{"formula": "KTmS2", "sg": "R-3m, rhombohedral", "case": "carbon substituting for thulium", "xc": "ML-r2SCAN+rVV10 with HSE06 band edges", "remark": "further charges may be stable; 4f levels left out", "charge-state transition level (0/-1) referenced to the VBM [eV]": 2.0}